At the ML-r2SCAN+rVV10 level, V(110)/GaSe monolayer shows a unrelaxed work of separation of 3.7 J/m².

At the ML-r2SCAN+rVV10 level, Cu(110)/WSSe monolayer (S side down) shows a unrelaxed work of separation of 1.0 J/m².

According to ML-r2SCAN+rVV10, TaSe2/GaTe monolayer has a unrelaxed work of separation of 0.3 J/m².

According to ML-r2SCAN+rVV10, Sn(100)/BiOI monolayer has a unrelaxed work of separation of 0.3 J/m².

According to ML-r2SCAN+rVV10, Au(111)/WSe2 monolayer has a unrelaxed work of separation of 0.6 J/m².

At the ML-r2SCAN+rVV10 level, Pd(111)/GaS monolayer shows a unrelaxed work of separation of 1.2 J/m².

At the ML-r2SCAN+rVV10 level, monolayer WSSe (Se side down) on Zr(0001) shows a unrelaxed work of separation of 1.7 J/m².

According to ML-r2SCAN+rVV10, In(001)/Bi2Te3 monolayer has a unrelaxed work of separation of 0.4 J/m².

According to ML-r2SCAN+rVV10, CoSi2(111)/phosphorene monolayer has a unrelaxed work of separation of 1.3 J/m².

According to ML-r2SCAN+rVV10, Pd(111)/phosphorene monolayer has a unrelaxed work of separation of 2.8 J/m².

At the ML-r2SCAN+rVV10 level, TaN(110)/ZrNCl monolayer shows a unrelaxed work of separation of 1.6 J/m².

According to ML-r2SCAN+rVV10, RuO2(110)/WSe2 monolayer has a unrelaxed work of separation of 0.4 J/m².

At the ML-r2SCAN+rVV10 level, RuO2(110)/BiOCl monolayer shows a unrelaxed work of separation of 0.4 J/m².

According to ML-r2SCAN+rVV10, HfSiS/MoSe2 monolayer has a unrelaxed work of separation of 0.3 J/m².

At the ML-r2SCAN+rVV10 level, monolayer GeS on NbN(100) shows a unrelaxed work of separation of 1.7 J/m².

According to ML-r2SCAN+rVV10, Pb(111)/Bi2Se3 monolayer has a unrelaxed work of separation of 0.4 J/m².

At the ML-r2SCAN+rVV10 level, Sc(0001)/MoSe2 monolayer shows a unrelaxed work of separation of 2.2 J/m².

At the ML-r2SCAN+rVV10 level, ZrSiTe/GaTe monolayer shows a unrelaxed work of separation of 0.2 J/m².

According to ML-r2SCAN+rVV10, PdBi2/α-In2Se3 monolayer (tetrahedral In down) has a unrelaxed work of separation of 0.3 J/m².

According to ML-r2SCAN+rVV10, RuAl(110)/WSSe monolayer (Se side down) has a unrelaxed work of separation of 1.1 J/m².

At the ML-r2SCAN+rVV10 level, Bi(0001)/SnS2 monolayer shows a unrelaxed work of separation of 0.3 J/m².

At the ML-r2SCAN+rVV10 level, monolayer antimonene on Ti(10-11) shows a unrelaxed work of separation of 3.7 J/m².

At the ML-r2SCAN+rVV10 level, monolayer ZrS3 on WSi2(110) shows a unrelaxed work of separation of 1.8 J/m².

At the ML-r2SCAN+rVV10 level, Tl(10-10)/arsenene monolayer shows a unrelaxed work of separation of 0.4 J/m².